Estimates, from a fitted model

Table. ML-estimated enthalpy of formation from the elements [eV atom⁻¹].
cubic CaSi13 (Fm-3c) | -0.05
Br7Co2Se3Tb3 | -1.59
NaAs6Cl19 | -0.87
HoO3Pr | -3.83
Ca4N9Sn4Yb | -0.83
monoclinic AlF6I3 (C2/c) | -1.98
AsRe | -0.10
EuMg | -0.15
Eu5Mo2 | 0.06
Mg0.84Fe0.16O | -2.81
Mn2.99Ca0.01N1.95 | -0.41
CaLi2S4Sn | -1.39
FeMo2Ni | -0.04
CuLa4O16Rh2W2 | -2.60
RbICl4 | -1.02
Ge4Li17 | -0.33
K4O5SSn2 | -1.80
hexagonal Cl5P (P63/mmc) | -0.75
Na2TaH5O6 (P21/c) | -1.77
Pr2Fe3H3O9 | -2.17
Sr10Co3P6O3F5 | -2.37
Cl4I16KTa3 | -0.73
ZrSn3 | -0.45
InTi2 | -0.22
Eu2Ge3S10Sr2 | -1.49
AuSi2 | -0.03
CoO5SrTb2 | -3.11
Er3Y | -0.09
ClNdO3Ti | -3.37
AsCKS | -0.28
O4SiSr4 | -2.77
AgH6Na2 | -0.02